To the reader: each result here is what a machine-learned model estimates the named functional would give, not a calculation or measurement. Some random noise has been added.

If you need the pair binding energy (neutral charge states, negative if unbound) for interstitial Mn as a nearest neighbour of one P atom in place of a host As atom in AlAs, ML-predicted HSE06 gives about 0.3 eV.
For the binding energy (neutral pair relative to its separate neutral parts, positive if bound) of the nearest-neighbour pair of Ru at a site normally held by Cu and a single B atom replacing Cu in cuprite Cu2O, ML-predicted HSE06 yields 2.46 eV.
Turning to a complex of a single Hf interstitial and one Te atom in place of a host Se atom at nearest-neighbour separation in bulk 2H-WSe2 (remark: all defects neutral), the ML-predicted HSE06 pairwise binding energy amounts to about 0.3 eV.
In the ML-predicted HSE06 description of a single Co atom replacing Ge and Hf at an interstitial site in adjacent positions in the quartz-type GeO2 lattice (remark: all defects neutral), the defect-defect binding energy is 5.2 eV.
Checked the ML-predicted HSE06 pair dissociation energy (energy needed to split the neutral pair into isolated neutral defects) for substitutional Ti on the Zn site paired with a single Mn interstitial at nearest-neighbour distance in wurtzite ZnO and got about 0.7 eV.
The ML-predicted HSE06 data give the pairwise binding energy for a pair of adjacent defects in fluorite CeO2 comprising a single Fe atom replacing Ce and Na substituting for Ce (remark: all defects neutral) as 0.7 eV.
Next is the first-neighbour pair formed by the Te-on-O substitution and the Bi_Ti substitutional defect in rutile TiO2, where ML-predicted HSE06 puts the complex binding energy (sum of the two neutral formation energies minus that of the neutral pair) at 0.9 eV.
